Surrogate-model predictions

When an empty Sb lattice site directly beside the Re-on-Ga substitution in zinc-blende GaSb (F-43m) is calculated with ML-predicted HSE06 (remark: shallow levels aren't counted), the +1/0 level, VBM-referenced is 0.31 eV.

We ran ML-HSE06 on Cd on Al's site next to interstitial Ni in rhombohedral LaAlO3 (R-3c) and found that its binding energy evaluated at the valence band's top is 0.08 eV.

We ran ML-HSE06 on the 1NN complex of the Mn_Ga substitutional defect with P occupying one Ga site in hexagonal GaN and found that its binding energy with the Fermi level at mid-gap is 1.15 eV.

We ran estimated HSE06 on the complex formed by N on the B site and a vanadium interstitial in h-boron nitride (P63/mmc, no. 194) and found that its complex binding energy (n-type limit, EF = Ec, positive = bound) is 3.66 eV.

We ran ML-HSE06 on C on Zr's site next to Sn on Zr's site in monoclinic ZrO2 (P21/c) and found that its binding energy of the pair in charge state -2 is 0.85 eV.

When a complex of Ge substituting for Sr and Mo replacing a Ti atom in tetragonal SrTiO3 (I4/mcm) is calculated with surrogate HSE06 (remark: shallow levels aren't counted), the +1/0 charge-state transition energy above the VBM is 3.06 eV.

When a vacancy of Si next to interstitial N in diamond cubic Si (Fd-3m) is calculated with surrogate HSE06, the binding energy (positive if they attract) (Fermi level at mid-gap) is 2.83 eV.

When a defect pair of vanadium in an interstitial position and a Pt atom occupying a C lattice site in 3C-SiC (F-43m) is calculated with estimated DFT-HSE06, the pairing energy (neutral defects, isolated defects minus complex) is 2.6 eV.

We ran estimated HSE06 on a single In atom replacing Hf in the first coordination shell of a single I atom replacing O in monoclinic HfO2 (P21/c) and found that its association energy for I_O(+3) + In_Hf(+1) → I_O–In_Hf(+4) is 2.02 eV.

When the Bi_Ge-Ge_Si pair in zinc-blende SiGe (an ordered alloy) is calculated with estimated HSE06, the equilibrium binding energy at mid-gap is 0.03 eV.

We ran surrogate HSE06 on substitutional Zr on the Mg site immediately neighbouring substitutional Ga on the O site in B1 MgO (remark: shallow levels aren't counted) and found that its E_C − ε(+3/+2) is 4.49 eV.

When Ga on Ge's site next to interstitial Na in germanium is calculated with ML-HSE06, the binding energy evaluated at the valence band's top is 0.4 eV.

We ran ML-r2SCAN on the +2 state of the interstitial Fe atom in wurtzite BeO and found that its energy barrier for diffusion (excluding formation) is 1.7 eV.

We ran ML-HSE06 on the nearest-neighbour pair of a single S atom replacing N and the Sn-on-Si substitution in orthorhombic Si2N2O (remark: shallow levels aren't counted) and found that its transition level above valence band (-1/-3) is 6.19 eV.

We ran ML-HSE06 on Na replacing a Mo atom paired with a Si atom occupying a S site in 2H-MoS2 (P63/mmc) and found that its reaction energy gain for Na_Mo(-1) + Si_S(0) + h⁺ → Na_Mo–Si_S(0) is 2.04 eV.

When the Cl_i-H_i complex in diamond is calculated with estimated HSE06 (remark: shallow levels aren't counted), the transition level above valence band (+1/0) is 1.5 eV.

When the Cl_O substitutional defect and one Fe atom in place of a host Al atom side by side in α-Al2O3 (R-3c) is calculated with ML-HSE06 (remark: shallow levels aren't counted), the (0/-1) level measured from the valence band maximum is 6.84 eV.

When a complex of Li at an interstitial site and Sb occupying one Ga site at nearest-neighbour separation in beta-Ga2O3 (C2/m) is calculated with ML-estimated HSE06, the binding energy (positive if they attract) (Sb_Ga(0) + Li_i(+1) → Sb_Ga–Li_i(+1)) is 0.17 eV.

We ran ML-HSE06 on the Cr_i-Li_i complex in wurtzite AlN (remark: shallow levels aren't counted) and found that its +3/+2 ionization level above the VBM is 1.37 eV.

When a Be atom at an interstitial site paired with a F_i interstitial in alpha-quartz GeO2 is calculated with ML-estimated HSE06 (remark: shallow levels aren't counted), the transition level above valence band (+2/+1) is 0.01 eV.

When the nearest-neighbour pair of As on the Zn sublattice and Na on the Zn sublattice in wurtzite ZnO (P63mc) is calculated with surrogate HSE06 (remark: shallow levels aren't counted), the thermodynamic charge transition level (+1/0) from the valence band is 1.89 eV.

When a complex of C at a Cd site and a N atom at an interstitial site in sphalerite-type CdTe is calculated with surrogate HSE06, the neutral binding energy is 1.44 eV.

When Lu occupying one Hf site paired with Zr at a site normally held by Si at nearest-neighbour distance in HfSiO4 (I41/amd) is calculated with estimated HSE06, the complex binding energy, Lu_Hf(-1) + Zr_Si(-2) → Lu_Hf–Zr_Si(-3) is -0.39 eV.

When a complex of substitutional As on the In sublattice and B in place of one In atom in zinc-blende InP (F-43m) is calculated with estimated HSE06 (remark: shallow levels aren't counted), the thermodynamic charge transition level (+1/0) from the valence band is 0.85 eV.